However they are worded, all statements below give machine-learned estimates of the named method's results, not calculations or measurements. Some random noise has been added.

We report the ML-estimated r²SCAN interfacial segregation energy (energy at the preferred interface site, taking the semiconductor interior as zero) for sulfur at a site normally held by Si at the buried interface of a-Y2O3-covered Si (001) (remark: an idealized interface; a learned potential made the glass) as -0.8 eV.
The ML-estimated HSE prediction for the pair binding energy for neutral defects (> 0 is attractive) of niobium at the germanium position adjacent to barium at the silicon position (Nb_Ge–Ba_Si) in zinc-blende SiGe (ordered alloy) is 3.5 eV.
ML-estimated r²SCAN puts the dopant segregation energy for tellurium at a site normally held by Si sitting between the Pd2Ge film and the SiGe (001) surface (remark: an idealized interface) at -2.0 eV.
If you need the relaxed interfacial work of separation for Pd (001) on TaN-terminated TaN (10-11) (tungsten carbide structure) with 5.6 atoms/nm² of aluminum trapped beneath the film (remark: this method has passed no lab check, and failed one on pairs that react), ML-estimated r²SCAN+rVV10 gives 3.4 J/m².
With ML-estimated r²SCAN, the segregation energy for an interface between Bi and Si (111) containing substitutional sulfur (remark: an idealized interface) is about -1.8 eV.
ML-estimated HSE predicts the complex binding energy (positive means attraction) for neutral defects for the (Nb_Ca–Zrᵢ) defect complex in fluorite calcium fluoride to be 0.8 eV.
Question: For the Ag (001)/TaN (10-10) (tungsten carbide structure) stack with 6.5e14 atoms/cm² of nitrogen between the layers (remark: not checked against measurements), what is the relaxed adhesion energy (work per area to split the interface, minimized over which surface keeps the impurity) in ML-estimated r²SCAN? Answer: about 1.3 J/m².
According to ML-estimated HSE, the attachment energy (one extra neutral interstitial joining a neutral cluster, positive if bound) for cobalt at an interstitial site trapped by the In4V cluster in elemental silicon (Si) equals 2.0 eV.
ML-estimated HSE binding energy (energy cost of separating the pair) for neutral defects for Al on Si's site next to interstitial Ru in diamond cubic Si (Fd-3m): 1.5 eV.
